K₂NaFeCl₆ in Fm-3m, #225 by ML-r2SCAN+U+rVV10 -> G 14 GPa
melt-quenched amorphous Te-Ga-Se (22 at.% Ga and 17 at.% Se, balance Te) by ML-r2SCAN+rVV10 (remark: a learned potential made the glass) -> energy of formation from the elements -0.2 eV atom⁻¹